Surrogate-model predictions for materials that may not exist (not calculations):

1. Ba3Re2As4 (space group C2/c), carbon-on-arsenic substitution (C_As): ML-HSE (remark: further charges may be stable) transition level above valence band (0/-1) 0.5 eV
2. Ba16TiMn7As32Rh24 (space group P-4m2): ML-r²SCAN plasma frequency 2.2 eV
3. orthorhombic K2Se3 (010) contacted by hexagonal Pd2Si (10-10): ML-r2SCAN+rVV10 with HSE06 band edges (remark: this method failed a lab check) electron barrier 0.3 eV
4. film of cubic ZnAl2O4 (110) on orthorhombic BaTiO3 (010): ML-r2SCAN+rVV10 with HSE06 band edges valence offset (film less substrate) 0.0 eV
5. Ta2V3Si3 (space group Ibam), (321) surface: ML-BEEF-vdW, on RPBE's structures adsorption energy of O by BEEF-vdW -2.3 eV
6. SrZn4Sn4F18 (space group C2/c): ML-r²SCAN electron effective mass 1.2 electron masses
7. interface between Zn (0001) and ReO3 (110) (rhenium trioxide structure): ML-r2SCAN+rVV10 (remark: this method failed a lab check) work of separation 0.6 J/m²
8. (011)-oriented FePt surface (space group Pmma): ML-r²SCAN work function 4.7 eV